β-AlGaO₃/β-(AlₓIn₁₋ₓ)₂O₃ (x = 0.75) heterostructure on β-Al₀.₅Ga₁.₅O₃(010)
functional: an ML model of a dielectric-dependent hybrid with spin–orbit coupling
remark: this method failed a lab check
electron barrier from β-AlGaO₃ into β-Al₁.₅In₀.₅O₃: -0.4 eV

Ba₀.₅Ca₀.₅Sn₀.₅Ti₀.₅O₃/YInO₃ heterostructure on SrTiO₃(001)
functional: an ML model of a dielectric-dependent hybrid with spin–orbit coupling
remark: this method failed a lab check
electron barrier from Ba₀.₅Ca₀.₅Sn₀.₅Ti₀.₅O₃ into YInO₃: 0.4 eV

BaHfₓSn₁₋ₓO₃ (x = 0.25)/LaₓBi₁₋ₓYO₃ (x = 0.5) heterostructure on BaHf₀.₂₅Sn₀.₇₅O₃(001)
functional: an ML model of a dielectric-dependent hybrid with spin–orbit coupling
remark: this method failed a lab check
electron barrier from BaHf₀.₂₅Sn₀.₇₅O₃ into La₀.₅Bi₀.₅YO₃: 1.2 eV

β-AlIn0.5Ga0.5O3/β-Al1.5Ga0.5O3 on β-Al1.25In0.5Ga0.25O3(001)
functional: an ML model of a dielectric-dependent hybrid with spin–orbit coupling
remark: this method failed a lab check
electron barrier from β-AlIn₀.₅Ga₀.₅O₃ into β-Al₁.₅Ga₀.₅O₃: 1.1 eV

β-In0.25Ga1.75O3/β-Al0.25In0.25Ga1.5O3 on β-Al1.25In0.5Ga0.25O3(−201)
functional: an ML model of a dielectric-dependent hybrid with spin–orbit coupling
remark: this method failed a lab check
electron barrier from β-In₀.₂₅Ga₁.₇₅O₃ into β-Al₀.₂₅In₀.₂₅Ga₁.₅O₃: 0.1 eV

β-AlₓIn₁₋ₓGaO₃ (x = 0.5)/β-AlInₓGa₁₋ₓO₃ (x = 0.25) heterostructure on β-Al₀.₇₅Ga₁.₂₅O₃(2̄01)
functional: an ML model of a dielectric-dependent hybrid with spin–orbit coupling
remark: this method failed a lab check
electron barrier from β-Al₀.₅In₀.₅GaO₃ into β-AlIn₀.₂₅Ga₀.₇₅O₃: 0.6 eV

β-Al1.5In0.5O3/β-Al1.25Ga0.75O3 on β-AlGaO3(001)
functional: an ML model of a dielectric-dependent hybrid with spin–orbit coupling
remark: this method failed a lab check
electron barrier from β-Al₁.₅In₀.₅O₃ into β-Al₁.₂₅Ga₀.₇₅O₃: 0.4 eV

β-In0.5Ga1.5O3/β-Al0.5Ga1.5O3 on β-Al0.75Ga1.25O3(010)
functional: an ML model of a dielectric-dependent hybrid with spin–orbit coupling
remark: this method failed a lab check
electron barrier from β-In₀.₅Ga₁.₅O₃ into β-Al₀.₅Ga₁.₅O₃: 1.1 eV